intermetallic Cr2Mg11 in I-43m
functional: ML-DFT (PBEsol)
formation enthalpy: 0.18 eV per atom

amorphous Sc0.8Zr0.2O1.6 on monolayer MoS2
functional: ML-r²SCAN with hybrid band edges
remark: a learned potential made the glass; this method failed a lab check
conduction band lineup (Sc0.8Zr0.2O1.6 measured from MoS2): 2.63 eV

amorphous Zr-Si-Ta-Y-O (cation ratio Zr:Si:Ta:Y = 56:24:13:7)
functional: ML-r²SCAN+rVV10
remark: a learned potential made the glass
energy of formation: -3.41 eV per atom

amorphous Si-B-Ba-O (cation ratio Si:B:Ba = 61:25:14)
functional: ML-r²SCAN+rVV10
remark: a learned potential made the glass
energy of formation: -2.93 eV per atom

Ge/Zn0.5625Mg0.4375S0.4375Te0.5625 heterojunction (substrate: InP(001))
functional: ML-HSE06 + SOC
remark: this method failed a lab check
conduction band lineup (Zn0.5625Mg0.4375S0.4375Te0.5625 measured from Ge): 0.79 eV

Sr2CaSb2 (strontium calcium antimonide) in P-3m1, (0001) surface plane
functional: ML-RPBE
Ead of N using RPBE: 1.12 eV

Rb2CuMgCl6 in C2/m
functional: ML-r²SCAN+U
formation enthalpy: -1.83 eV per atom

Y6WO12 (yttrium tungsten oxide) in R-3
functional: ML-r2SCAN meta-GGA
mean linear CTE at 300 K: 7.9 ppm/°C

intermetallic Zr2NiGa3 (0 0 1) in Fmmm
functional: ML-r²SCAN+rVV10
electron work function: 3.87 eV

Ga3AlSe4 in P63mc, (10-10) surface
functional: ML-r2SCAN meta-GGA
surface formation energy: 0.63 J/m²

ordered GaSb0.25As0.75 in P-43m, Ga-site Si, in the growth that favours it most
functional: ML-r²SCAN+rVV10 with HSE06 band edges
remark: further charges may be stable
defect formation enthalpy with the Fermi energy at midgap: 0.45 eV

4H SiC(11-20) with an I41/amd Sn(110) overlayer
functional: ML-r²SCAN+rVV10 with HSE06 band edges
remark: this method failed a lab check
Schottky barrier Φn: 1.59 eV

CuN2O6 in P41212
functional: ML-r²SCAN+U
compression modulus: 20.9 GPa

DyPdGe (dysprosium palladium germanide) in Pmmn, (0 3 1) surface plane
functional: an ML model of the study of adsorption in HSE06 (starting from r²SCAN's structures)
HSE06-calculated fluorine adsorption energy ΔE_F: -2.23 eV

LuSnF7 in P3121
functional: ML-r2SCAN meta-GGA
compression modulus: 55 GPa

amorphous Zr91Te5Ge4 oxide
functional: ML-r²SCAN+rVV10
remark: a learned potential made the glass
dens.: 5.48 g/cm³